rhombohedral F6 Hf1 Np1 (#166)
functional: ML-r2SCAN+U and HSE06
electronic dielectric constant: 2.39

CuNO3 (R-3), (0001) surface
functional: ML-DFT-r2SCAN
surface energy γ: 0.17 J m-2

cubic InAs(110) on top of triclinic Mg₂V₂O₇(001)
functional: ML-r2SCAN+rVV10
remark: this method failed a lab check
interfacial work of separation: 0.36 J m-2

orthorhombic Cu2 Mg1 Si1 Te4 (#31), H interstitial
functional: an ML model of the study of a defect (r2SCAN+rVV10, against HSE06's band edges)
remark: further charges may be stable
energy of formation of the defect with the Fermi energy at the gap centre, in the growth limit that favours it: 1.32 eV

CdSe (F-43m), N on Se's site, in the growth that favours it most
functional: ML-r2SCAN+rVV10 with HSE06 band edges
remark: further charges may be stable
midgap formation energy: 3.07 eV

rhombohedral MgCN₂(011̄2) contacted by tetragonal W₅Si₃(110)
functional: ML-r2SCAN+rVV10 with HSE06 band edges
remark: this method failed a lab check
electron injection barrier: 2.29 eV

Fm-3m LiI(100) on I4/mmm Sr2TiO4(001)
functional: ML-r2SCAN+rVV10
remark: this method failed a lab check
interfacial work of separation: 0.73 J m-2

cubic Al6 Ba4 O12 S1 (#217)
functional: ML-DFT-r2SCAN
direction-averaged phonon thermal conductivity of the isotopically pure crystal at 300 K from the Boltzmann transport equation with r2SCAN: 1.92 W/m·K